Calculated results with some random noise added

[approximate DFT-HSE06] monoclinic HfO2 [P21/c], F on O's site next to interstitial H: (2−/0) charge transition level above the VBM = 4.98 eV